At the ML-r2SCAN+rVV10 level, NaTmS$_{2}$(10-14) with a Sb(0001) overlayer (remark: this method failed a lab check) shows a work of separation of 0.34 J m-2.

According to ML-r2SCAN+rVV10, BiO$_{2}$(001) with a Ta(110) overlayer, coincidence cell 2 (remark: this method failed a lab check) has a work of separation of 5.59 J m-2.

According to ML-r2SCAN+rVV10, LaOF(001) with a PtCoO$_{2}$(0001) overlayer (remark: this method failed a lab check) has a work of separation of 2.08 J m-2.

At the ML-r2SCAN+rVV10 level, ZrAl$_{3}$(001) with a LaCuO$_{3}$(10-14) overlayer (remark: this method failed a lab check) shows a work of separation of 5.45 J m-2.

According to ML-r2SCAN+rVV10, rhombohedral MoS$_{2}$(0001) with a TiN(100) overlayer (remark: this method failed a lab check) has a work of separation of 0.81 J m-2.

At the ML-r2SCAN+rVV10 level, SrCO$_{3}$(001) with a Nb$_{2}$Se$_{3}$(10-1) overlayer (remark: this method failed a lab check) shows a work of separation of 0.33 J m-2.

At the ML-r2SCAN+rVV10 level, bcc W(110) with a Cr$_{2}$AlC(0001) overlayer (remark: this method failed a lab check) shows a work of separation of 6.03 J m-2.

According to ML-r2SCAN+rVV10, Cmc21 Rb2S3(110) on P63/mmc Li3P(0001) (remark: this method failed a lab check) has a work of separation of 0.44 J m-2.